{"compound": "RbZn(CO3)(OH)", "space_group": "Pmn21", "system": "neutral H vacancy, H-rich", "method": "ML-r2SCAN", "E_f [eV]": 2.77}
{"compound": "Sn5Ge4Se2S7", "space_group": "P21", "method": "ML-r2SCAN", "remark": "without LO-TO splitting", "highest phonon wavenumber at q = 0 (without LO–TO splitting) [cm^-1]": 308}
{"compound": "AgBiP2Se6", "space_group": "R3", "method": "ML-r2SCAN+rVV10", "remark": "without LO-TO splitting", "highest phonon wavenumber at q = 0 (without LO–TO splitting) [cm^-1]": 453}
{"compound": "Ge2SeS", "space_group": "#160", "method": "ML-r2SCAN and r2SCAN+rVV10", "high-frequency dielectric constant": 8.9}